Estimates from a network trained on simulations for materials that may not exist:

ML-r²SCAN run on In4RhPd2Ag (space group R-3m) finished: elastic constant C11 = 163 GPa
ML-DD-r2SCANH with spin-orbit coupling run on Bi2Zr5O13 (space group P2_1/c) finished: offset of the lowest direct gap above the band gap computed with DD-r²SCANH = 0.046 eV
ML-r²SCAN run on ZnMnN2 (space group I-42d) finished: bulk resistivity times mean free path along the axis where the product is largest = 61 ×10⁻¹⁶ Ω m²
ML-r2SCAN+rVV10 run on NiRhTe2 (space group R-3m) finished: interband contribution to ε_2 at 0.5 eV = 57
ML-HSE06 run on Ge8H4F4N2O (space group P-1) finished: predicted direct band gap = 3.10 eV
ML-r²SCAN run on Ba4Sm7YO16 (space group P-1), 300 K finished: thermal-conductivity-weighted median phonon lifetime = 11.4 ps
ML-r2SCAN with HSE06 band edges run on IrSbAs (space group P21/c), Si on As's site, in the growth that favours it most (remark: further charges may be stable) finished: charge-state -1 formation energy (E_F at the VB maximum) = 0.92 eV
ML-r²SCAN run on Au7GaSn2In2 (space group I4/mmm) finished: interband contribution to ε_2 at 2 eV = 15.9
ML-r2SCAN+rVV10 run on cubic TmTl(110)/Sm4O4Se3(110) [Amm2] stack finished: interfacial dipole = 0.34 eV
ML-r²SCAN run on Al2C (space group Pbcn) finished: centroid of the phonon DOS = 408 cm-1
ML-r²SCAN run on BePd5Se8 (space group F-43m) finished: reflectance at 633 nm = 54.4 %
ML-r2SCAN+rVV10 run on Tb4Sc2Zn3S12 (space group P2_1) finished: vibrational Helmholtz free energy at 298 K = -10 meV/atom